Estimates from a network trained on simulations for known or invented materials.

With ML-r2SCAN+rVV10, we obtain for I4/mcm Ni2B(101) on Fm-3m LiF(100) a shortest nearest-neighbor distance across the interface of 2.25 angstrom.
With ML-DFT-r2SCAN, we obtain for Mg3Al2In16Sn (P4/mmm) a transverse acoustic velocity of 1.060 km s⁻¹.
Calculations on Ba2Sc2AgIr2O14 (Amm2) with ML-DFT-r2SCAN yield a Ranganathan–Ostoja-Starzewski anisotropy index of 0.73.
Calculations on LaMo2O7F (P2/c) (absolute temperature 300 K) with ML-DFT-r2SCAN yield a median relaxation time of heat-carrying phonons of 2.49 ps.